Output of a DFT surrogate (not calculations)

ML-r2SCAN meta-GGA run on K3SbO (space group P-1) finished: ε_∞ (r2SCAN) = 4.49
ML-r2SCAN meta-GGA run on NiCN2 (space group I-42d) finished: ε_∞ (r2SCAN) = 5.59